These calculated values have been blurred a little, so none is exact

crystal; space group; case; theory; remark; result
SnO2; P42/mnm; Si_Sn bound to a nearest-neighbour Sn vacancy, q = -4, rutile; approximate r2SCAN; -; hopping barrier for long-range diffusion (along [0 0 1]) 2.26 eV
Si2N2O; -; Ar interstitial in charge state 0, orthorhombic; approximate r2SCAN; -; migration barrier (along [0 0 1]) 0.95 eV
SiC; F-43m; migration of interstitial Na, 3C, charge +1; approximate r2SCAN; -; migration enthalpy (in all three dimensions) 1.72 eV
Si; Fd-3m; Ge on the Si site paired with a Si vacancy carrying total charge 0, diamond-cubic; approximate r2SCAN; -; migration enthalpy (in all three dimensions) 0.48 eV
HfSiO4; I41/amd; Sb migration by the interstitial mechanism, zircon-type, charge +3; approximate r2SCAN; -; diffusion barrier (along [0 0 1]) 1.74 eV
Al2O3; -; diffusing Zn interstitials, q = +2, corundum; approximate r2SCAN; -; long-range migration barrier (in all three dimensions) 2.4 eV
C; Fd-3m; C-site Al with an adjacent C vacancy with charge -2, diamond-cubic, unpaired electrons: 1; approximate HSE06; The r2SCAN search in the smaller supercell gave a path whose top lies 0.2 eV above this path's highest saddle in that same cell; energy barrier for diffusion (excluding formation) (in all three dimensions) 7.37 eV
ZrO2; -; Ti in interstitial configuration with charge +2, monoclinic; approximate r2SCAN; If the spin changes on the way, to 2 unpaired electrons, the barrier in HSE06 could be as low as 2.35 eV; migration energy (along [1 0 1]) 2.52 eV
BN; -; interstitial K, q = +1, hexagonal; approximate r2SCAN; -; long-range migration barrier (within the (0 0 1) plane) 0.11 eV